Estimates for ideal, clean interfaces

Calculations on Pm-3m VTc(100) on I41md TaP(001) with ML-r²SCAN+rVV10 yield a work of separation of 4.93 J/m².

With ML-r²SCAN+rVV10, we obtain for P-6m2 WN(0001) on Pm-3m ErMg(110) a work of separation of 4.88 J/m².

With ML-r²SCAN+rVV10, we obtain for ζ-Fe2N-type V2C(010)/trigonal Er2O2Se(0001) (remark: this method failed a lab check: work of separation) a work of separation of 2.45 J/m².

With ML-r²SCAN+rVV10, we obtain for Li(110) on a Ru-terminated RuSi(111) substrate (remark: this method has passed no lab check, and failed one on pairs that react) a work of separation of 2.53 J/m².

Calculations on L12 TmIn3(100)/NaCl-type PaAs(100) with ML-r²SCAN+rVV10 yield a work of separation of 1.58 J/m².

With ML-r²SCAN+rVV10, we obtain for Ir(111) on a zinc blende-structured SiC(110) substrate (remark: this method failed its lab check) a work of separation of 4.14 J/m².

Calculations on P6422 TaSi2(0001) on R-3m Ti5Al2C3(0001) with ML-r²SCAN+rVV10 yield a work of separation of 4.77 J/m².

Calculations on matlockite-type CaHBr(001)/orthorhombic perovskite NaMgF3(101) with ML-r²SCAN+rVV10 yield a work of separation of 0.29 J/m².

Calculations on trigonal Ti3O(10-11)/trigonal CaMg2As2(10-11) with ML-r²SCAN+rVV10 (remark: this method failed a lab check: work of separation) yield a work of separation of 1.77 J/m².

With ML-r²SCAN+rVV10, we obtain for P213 FeSi(110) on F-43m SiC(100) a work of separation of 4.82 J/m².

Calculations on Ir(111) on a S-terminated Ti2SC(0001) substrate with ML-r²SCAN+rVV10 (remark: this method has passed no lab check, and failed one on pairs that react) yield a work of separation of 1.88 J/m².

Calculations on orthorhombic Pd7Se4(010)/orthorhombic MoGe2(101) with ML-r²SCAN+rVV10 yield a work of separation of 2.92 J/m².

Calculations on Cmcm CrB(010) on P-31m CaSb2O6(10-12) with ML-r²SCAN+rVV10 (remark: this method failed a lab check: work of separation) yield a work of separation of 2.56 J/m².

Calculations on orthorhombic Cr3C2(100)/tetragonal TiH2(101) with ML-r²SCAN+rVV10 yield a work of separation of 3.4 J/m².

Calculations on CrSi2-type NbGe2(0001)/trigonal Ni2In3(0001) with ML-r²SCAN+rVV10 yield a work of separation of 2.01 J/m².

With ML-r²SCAN+rVV10, we obtain for cubic TmAu(111)/cubic PbSe(111) (remark: this method failed a lab check: work of separation) a work of separation of 1.94 J/m².